# Surrogate-model predictions

ML-DFT-r2SCAN predicts that a neutral O vacancy in Ti4O3N2 [Pmmm] (O-rich) has a formation energy of 5.22 eV.